Estimates, from a fitted model

For each compound: ML-estimated band gap [eV]; ML-estimated bulk modulus [GPa]; ML-estimated static dielectric constant; ML-estimated high-frequency dielectric constant
CsNb3Te2O12 3.49 66 46.2 4.6
AlGaS3 3.40 44 8.7 4.9
Rb2AgInCl6 3.41 29 8.1 3.1
MoSe0.3S1.7 1.85 55 12.6 13
Cs0.7Rb0.3TaWO6 3.57 90 39.4 4.0
Ta12MoO33 3.83 180 47.5 4.5
CrN0.846O0.054 0.45 260 23.0 15
PbSF 2.10 53 42.8 6.1